| formula | space group | theory | band gap pressure coefficient [meV/GPa] |
|---|---|---|---|
| Mn2FeTeO6 | P1 | ML-r²SCAN+U | -1 |